These calculated values have been blurred a little, so none is exact

We ran approximate HSE06 on the Mg-Nb pair (MgHf–NbHf) in monoclinic hafnium oxide and found that its transition level ε(−2/−3) measured from the VBM is 5.41 eV.